Rough figures, taken from calculations and perturbed at random

Formula, Space group, System, Functional, Result
diamond cubic Si, Fd-3m, Ga on Si's site next to Ga on Si's site, approximate HSE06, binding energy (positive if they attract) (Fermi level at the conduction band's bottom) -0.6 eV
beta-Ga2O3, -, Fe_Ga substitutional defect next to one Be atom in place of a host Ga atom, approximate HSE06, binding energy associated with Be_Ga(-1) + Fe_Ga(-1) → Be_Ga–Fe_Ga(-2) -0.22 eV